formula; theory; remark; result
Hf0.8Al0.2O1.9 on top of SiGe; ML-r2SCAN with hybrid band edges; "a learned potential made the glass; this method failed a lab check"; conduction band discontinuity (Hf0.8Al0.2O1.9 relative to SiGe) 2.11 eV
Sr0.6Ti0.4O1.4 on top of AlGaAs2; ML-r2SCAN with hybrid band edges; "a learned potential made the glass; this method failed a lab check"; conduction band discontinuity (Sr0.6Ti0.4O1.4 relative to AlGaAs2) 1.13 eV
Be0.5Lu0.5O0.76N0.33 on top of InGaAs2; ML-r2SCAN with hybrid band edges; "a learned potential made the glass; this method failed a lab check"; conduction band discontinuity (Be0.5Lu0.5O0.76N0.33 relative to InGaAs2) 2.62 eV
La0.8Zr0.2O1.6 on top of 3C-SiC; ML-r2SCAN with hybrid band edges; "a learned potential made the glass; this method failed a lab check"; conduction band discontinuity (La0.8Zr0.2O1.6 relative to 3C-SiC) 2.88 eV
amorphous Ti0.6Sb0.4O2.2 on GaN; ML-r2SCAN with hybrid band edges; "a learned potential made the glass; this method failed a lab check"; conduction band discontinuity (Ti0.6Sb0.4O2.2 relative to GaN) 0.72 eV
Ba0.7Mg0.3O on top of GaN; ML-r2SCAN with hybrid band edges; "a learned potential made the glass; this method failed a lab check"; conduction band discontinuity (Ba0.7Mg0.3O1 relative to GaN) 1.07 eV
Zr0.6Hf0.4O1.22N0.52 on top of ML MoS2; ML-r2SCAN with hybrid band edges; "a learned potential made the glass; this method failed a lab check"; conduction band discontinuity (Zr0.6Hf0.4O1.22N0.52 relative to MoS2) 1.56 eV
Mg0.8Hf0.2O1.2 on top of GaN; ML-r2SCAN with hybrid band edges; "a learned potential made the glass; this method failed a lab check"; conduction band discontinuity (Mg0.8Hf0.2O1.2 relative to GaN) 1.24 eV
Be0.6N0.4O1.6 on top of Si; ML-r2SCAN with hybrid band edges; "a learned potential made the glass; this method failed a lab check"; conduction band discontinuity (Be0.6N0.4O1.6 relative to Si) 1.82 eV
B0.9La0.1O1.5 on top of GaN; ML-r2SCAN with hybrid band edges; "a learned potential made the glass; this method failed a lab check"; conduction band discontinuity (B0.9La0.1O1.5 relative to GaN) 4.25 eV
amorphous RaTiO3 on 4H-SiC; ML-r2SCAN with hybrid band edges; "a learned potential made the glass; this method failed a lab check"; conduction band discontinuity (RaTiO3 relative to 4H-SiC) 0.36 eV
B0.5Ho0.5O1.29N0.14 on top of 4H-SiC; ML-r2SCAN with hybrid band edges; "a learned potential made the glass; this method failed a lab check; 4f levels left out"; conduction band discontinuity (B0.5Ho0.5O1.29N0.14 relative to 4H-SiC) 1.26 eV
Hf0.8Al0.2O1.9 on top of ML MoS2; ML-r2SCAN with hybrid band edges; "a learned potential made the glass; this method failed a lab check"; conduction band discontinuity (Hf0.8Al0.2O1.9 relative to MoS2) 2.36 eV
amorphous Y0.9Ho0.1O0.91N0.39 on GaN; ML-r2SCAN with hybrid band edges; "a learned potential made the glass; this method failed a lab check; 4f levels left out"; conduction band discontinuity (Y0.9Ho0.1O0.91N0.39 relative to GaN) 0.78 eV
Si0.9P0.1O2.05 on top of ML WSe2; ML-r2SCAN with hybrid band edges; "a learned potential made the glass; this method failed a lab check"; conduction band discontinuity (Si0.9P0.1O2.05 relative to WSe2) 2.27 eV
Si0.6Nb0.4O1.6N0.4 on top of 4H-SiC; ML-r2SCAN with hybrid band edges; "a learned potential made the glass; this method failed a lab check"; conduction band discontinuity (Si0.6Nb0.4O1.6N0.4 relative to 4H-SiC) 0.44 eV